a-Si0.6Al0.4O1.8 by ML-r2SCAN with HSE06's shift (remark: a learned potential made the glass; this method failed a lab check) → predicted Tauc gap 6.45 eV
junction between AlxGa1−xAs (x = 0.625) and Al0.9375Ga0.0625As0.8125P0.1875, (001) orientation, at the in-plane lattice constant of GaAs by ML-HSE06+SOC (remark: this method failed a lab check) → electron barrier from the first layer into the second -0.26 eV
LiS2Sc (R-3m, #166), temperature: 300 by ML-DFT-r2SCAN → mean lattice thermal conductivity with one isotope of each element at 300 K by the Boltzmann equation in r2SCAN 4.7 W/(m K)
Rh(111) on In2O3(01−12) (corundum structure) by ML-r2SCAN+rVV10 with HSE06 band edges → electron barrier 0.12 eV
BaPbP2O7 (P-1), (10-3) surface, from the bulk band edges by ML-DFT-HSE06 → ionization energy 7.66 eV
P-3m1 CaMg2As2(0001) on a R-3c LaAlO3(0001) substrate by ML-r2SCAN+rVV10 with HSE06 band edges → valence offset (film less substrate) 4.15 eV
junction between BaxPb1−xTiO3 (x = 0.5) and AgTaO3, (001) orientation, at the in-plane lattice constant of SrZrO3 by an ML model of a dielectric-dependent hybrid+SOC (remark: this method failed a lab check) → electron barrier from the first layer into the second 0.44 eV
VB2 on Si(001), with segregated N by ML-r2SCAN with HSE06 band edges (remark: this method failed a lab check) → electron barrier 0.51 eV
amorphous Si72Ge19Zr6Y3 oxynitride with 43% N by ML-DFT-r2SCAN (remark: a learned potential made the glass) → static dielectric constant 7.6
B solute in Pd at 600 K by ML-DFT-r2SCAN → free energy of segregation to grain boundaries -0.33 eV
ScSi6Zn (Cmcm, #63) by ML-DFT-r2SCAN → plasma frequency 4.45 eV
Pmc21 InGaN2(100) [wurtzite (11-20)] on Pm-3m CsAu(100) by ML-r2SCAN+rVV10 with HSE06 band edges → valence offset (film less substrate) -0.36 eV
bismuth sulphide (Bi2S3) (R3m, #160) by ML-r2SCAN and r2SCAN+rVV10 → static dielectric constant 48.9
Fm-3m Pt(111) on top of Pm-3m VRh3(110) by ML-r2SCAN+rVV10 (remark: this method failed a lab check) → work of separation 5.02 J/m²
K(110) deposited on ZnF2(110) (rutile type) by ML-r2SCAN+rVV10 with HSE06 band edges → electron barrier 0.22 eV
amorphous Ni51B29Ta20 by ML-DFT-r2SCAN (remark: a learned potential made the glass) → formation energy -0.24 eV/atom